compound & theory & spacing [Å] \\
\hline
Os(0001) on NbC(001) & ML-r²SCAN+rVV10 & 1.89 \\
Ir(111) on RuSi(110) (caesium chloride structure) & ML-r²SCAN+rVV10 & 2.07 \\
Ta(110) on LaB$_{6}$(111) & ML-r²SCAN+rVV10 & 1.72 \\
Ir(001) on ReB$_{2}$(11−20) & ML-r²SCAN+rVV10 & 1.85 \\
Cu(111) on TiSi(110) & ML-r²SCAN+rVV10 & 1.63 \\
Rh(001) on W-terminated W$_{2}$B(001) & ML-r²SCAN+rVV10 & 2.06 \\
Cu3Au(111) on ZrO2(210) (polar orthorhombic hafnia structure) & ML-r²SCAN+rVV10 & 1.94 \\
CoAl(110) on Nb$_{2}$C(01−12) & ML-r²SCAN+rVV10 & 1.96 \\
Sr(001) on B-terminated W$_{2}$B(001) & ML-r²SCAN+rVV10 & 2.01 \\
CuZn(110) on LiGaO$_{2}$(100) & ML-r²SCAN+rVV10 & 2.09 \\
La(111) on C49-type TiSi$_{2}$(001) & ML-r²SCAN+rVV10 & 2.18 \\
Ru(0001) on Al-terminated Nb$_{2}$AlC(0001) & ML-r²SCAN+rVV10 & 2.10 \\
Os(0001) on Ni2Si(100) (Co2Si structure) & ML-r²SCAN+rVV10 & 1.81 \\
Ti(0001) on tetragonal zirconia-type ZrO$_{2}$(001) & ML-r²SCAN+rVV10 & 1.17 \\
Hf(0001) on VSi-terminated V$_{3}$Si(001) & ML-r²SCAN+rVV10 & 2.08 \\
Ag(001) on TaC(110) & ML-r²SCAN+rVV10 & 2.19 \\
Pb(111) on rutile-type TiO$_{2}$(110) & ML-r²SCAN+rVV10 & 2.25 \\
Ga(010) on NaTaO$_{3}$(120) & ML-r²SCAN+rVV10 & 1.52 \\
Nb(110) on CeO$_{2}$(110) & ML-r²SCAN+rVV10 & 1.33 \\
Bi(0001) on LiTaO3(10−10) (lithium niobate structure) & ML-r²SCAN+rVV10 & 2.30 \\
Ga(010) on PtSi(210) (MnP structure) & ML-r²SCAN+rVV10 & 1.57 \\
K(110) on MgF2(100) (rutile structure) & ML-r²SCAN+rVV10 & 2.47 \\
Pd(111) on Ti-terminated Ti$_{2}$AlN(0001) & ML-r²SCAN+rVV10 & 2.15 \\
AgMg(110) on WO3(010) (monoclinic tungsten trioxide structure) & ML-r²SCAN+rVV10 & 1.12 \\